1. Ca3AgC [Pn-3m]: ML-r2SCAN vF,rms 4.16 ×10⁵ m/s
2. silver hafnium selenide (Ag4HfSe4) [I-42m, #121]: ML-r2SCAN r2SCAN band gap before spin-orbit correction 1.41 eV
3. BaMgAlF7 [C2/c]: ML-HSE06 Δn 0.010
4. SrThAs2O8 [C2/c, #15]: ML-r2SCAN cohesive energy per atom 5.56 eV/atom
5. Ti6ZnIn [P-6m2]: ML-r2SCAN 12 component of the elastic stiffness tensor in Voigt notation 87 GPa
6. Pd-Pt-Zn compound PdPt5Zn6 [Pmma, #51]: ML-r2SCAN E_coh (SOC) 3.81 eV/atom
7. calcium terbium gallium oxide (Ca4TbGa3O10) [P21/c, #14]: ML-r²SCAN+U shifted to the HSE06 gap linear absorption coefficient (direct transitions, 589 nm) 0.0 per μm
8. MnLiOF [P3m1, #156]: ML-r²SCAN+U spacing of the two lowest conduction bands in the spin channel of the CBM 1.97 eV
9. cesium magnesium zinc fluoride (Cs2MgZnF6) [P1, #1]: ML-r2SCAN electron Fröhlich parameter αe 4.1
10. Al2Ir2Mn2VTa [P-4m2, #115]: ML-r2SCAN R(650 nm) 56.4 %
11. iron vanadium sulfide (Fe3V2S8) [Pbam, #55]: ML-r2SCAN total DOS at the Fermi energy calculated with SOC 0.257 per eV per atom
12. Na2MoS4 [Pnma]: ML-r²SCAN+rVV10 predicted direct band gap deformation potential ∂Eg,dir/∂ln V 0.97 eV
13. Bi3Nb3LuSr5O7 [I4/mcm, #140]: ML-r²SCAN+rVV10 net magnetic moment μ 0.000 μ_B/atom
14. V-Co-In compound V3Co2In3 [P4/mmm, #123]: ML-r2SCAN absolute DOS spin polarization at EF 0.4 %
15. strontium orthosilicate (11-22) [P-3m1, #164], from the bulk band edges: ML-HSE06 CBM depth below vacuum 0.01 eV
16. LaPS4 [I41/acd, #142]: ML-r2SCAN first moment of the normalized phonon density of states 245 cm-1
17. Y-Mg-Zn-In compound Y2Mg15ZnIn3 [P31, #144]: ML-r2SCAN interband part of Im ε(ω) at a photon energy of 5 eV 1.93
18. Sr-Ir-In compound SrIrIn4 [Cmcm, #63]: ML-r2SCAN R(633 nm) 64.7 %
19. Bi2Ge3As6 [R3m, #160]: ML-r²SCAN+rVV10 net magnetic moment μ 0.000 μ_B/atom
20. sodium copper titanium sulfide (NaCuTiS3) [Pnma, #62], P substitutional on S: ML-r²SCAN with HSE06 band edges (remark: further charges may be stable) donor level (+1/0) below Ec 0.83 eV
21. Cu-Mo-Al compound CuMo3Al [P-1, #2]: ML-r2SCAN ħω_p (max) 3.90 eV
22. LaNi4Pd [Cmmm]: ML-r²SCAN+rVV10 largest atomic magnetic moment 0.51 Bohr magnetons
23. Ta5Nb15Ga8N12 [P63/mmc]: ML-PBEsol net magnetic moment μ 0.000 μ_B/atom
24. BaPtAs [P-6m2]: ML-r2SCAN ratio of absorption cross-section to particle volume for a small sphere suspended in water at wavelengths of 700 to 1350 nm 5.18 μm²/μm³